Estimates, from a fitted model

# ML-estimated thermal conductivity k [W/(m K)]; ML-estimated formation enthalpy [eV/atom]; ML-estimated volume modulus [GPa]
Mg₂Si₀.₉Ge₀.₁ = 4.71 -0.24 55
Sr2SnSe4 = 0.94 -1.49 32.1
Hg1 S2 Tl1 = 0.70 -0.26 27.3
Bi1 Cs1 Te2 = 0.57 -0.63 26.2
Al2 As6 Hf5 = 7.3 -0.95 126
Pb₀.₉₉₉La₀.₀₀₁F₂.₀₀₁ = 1.33 -2.36 62
BaAl2SiSe6 = 0.73 -1.24 35.8
Ge2 Ru1 = 6.1 -0.27 169
Fe2.64Ge0.92Sn0.08S2 = 2.58 -0.42 93
Cs2Zn4PdF14 = 1.43 -2.52 57
Yb₀.₉₂Sc₀.₀₈Mg₂Bi₂ = 2.46 -0.61 38.2
Zr₀.₇₃Ti₀.₂₇CoSb (F-43m, no. 216) = 11.9 -0.75 133
Ba3 Co1 La1 O6 = 1.09 -2.79 91
La₀.₀₃Tl₉Bi₀.₉₇Te₆ = 0.450 -0.29 28.4
Zn₀.₇₂TeHg₀.₂₈ = 1.63 -0.46 46.8
BeP2Si = 65 -0.50 105